Calculated results with some random noise added

A complex of the Cu interstitial and O-site C in alpha-Al2O3 (space group R-3c) was studied in approximate HSE06 (remark: a level of C_O–Cu_i may be missing), where its pairing energy for C_O⁰ + Cu_i⁺¹ ⇌ (C_O–Cu_i)⁺¹ (energy cost of separating the pair) equals 1.46 eV.

A complex of Hf-site Si and Hf-site La in monoclinic HfO2 was studied in approximate HSE06 (remark: the host may rearrange around La_Hf–Si_Hf(+2)), where its (+2/0) thermodynamic transition level above the valence band edge equals 0.21 eV.